ML estimates for known or invented materials (not first-principles results):

## CaBePo2 [Pna21, No. 33]
ML-r2SCAN+rVV10 results
Poisson's ratio (μ): 0.324

## In2AsSe [Pmmn, No. 59]
ML-r2SCAN results
Poisson's ratio (μ): 0.265

## ScV4Fe2Ir33 [Pm, No. 6]
ML-r2SCAN results
Poisson's ratio (μ): 0.261

## Co3IrSi4 [I4/mcm, No. 140]
ML-r2SCAN results
Poisson's ratio (μ): 0.302

## Zr9CoCuBi3Te9 [P-1]
ML-r2SCAN results
Poisson's ratio (μ): 0.245

## La3TiCu2 [P4mm]
ML-r2SCAN results
Poisson's ratio (μ): 0.306

## IrPd3Cu4 [P4/mmm, No. 123]
ML-r2SCAN results
Poisson's ratio (μ): 0.370

## Sr5As2OS [Cmc21, No. 36]
ML-r2SCAN+rVV10 results
Poisson's ratio (μ): 0.260

## AlZr2GaN [P4/mmm]
ML-r2SCAN results
Poisson's ratio (μ): 0.342

## Ca4Hf4Mg15Zr12Ag5 [P4/mmm, No. 123]
ML-r2SCAN results
Poisson's ratio (μ): 0.266

## Sn6Pt7Al16 [Fm-3m, No. 225]
ML-r2SCAN results
Poisson's ratio (μ): 0.303

## Cs2H4TeO6 [C2/c, No. 15]
ML-r2SCAN+rVV10 results
Poisson's ratio (μ): 0.334